Approximate values: calculated results with some random noise added.

Using approximate r2SCAN+rVV10, we find that the work of separation for the NiSi₂(111)/Mg₃Sb₂(0001) interface (remark: this method failed a lab check: work of separation) is 1.06 J/m².
At the approximate r2SCAN+rVV10 level, the work of separation for the YSF(0001)/Bi₂Se₃(0001) interface is 0.65 J/m².
For the SrMg(111)/Ag(111) interface, the work of separation at the approximate r2SCAN+rVV10 level of theory is about 1.8 J/m².
Estimated work of separation for Pm-3m SrTiO3(100) on Pnma Cs2S(001) (approximate r2SCAN+rVV10): about 1.2 J/m².
If you need the work of separation for the SrMg₂Sb₂(0001)/Nd₂S₃(101) interface, approximate r2SCAN+rVV10 gives 0.6 J/m².
The approximate r2SCAN+rVV10 number for the work of separation of Pm-3m PrMg(110) on Cmce P(010) (remark: this method failed a lab check: work of separation) is about 1.34 J/m².
Using approximate r2SCAN+rVV10, we find that the work of separation for the perovskite CaSnO₃(100)/CaBr₂(010) interface is about 0.74 J/m².
Using approximate r2SCAN+rVV10, we find that the work of separation for the BaCO₃(100)/CaZn₂P₂(0001) interface is 0.69 J/m².
Property: work of separation; system: the MgBe₂N₂(0001)/InGa₃N₄(010) [wurtzite (11-20)] interface; approximate r2SCAN+rVV10 value: about 2.2 J/m².
The approximate r2SCAN+rVV10 number for the work of separation of I23 Bi12GeO20(100) on R-3c TeO3(01-12) is 1.70 J/m².
The work of separation that approximate r2SCAN+rVV10 assigns to the Sb₂TeSe₂(0001)/Ba₂SnO₄(001) interface is 0.4 J/m².
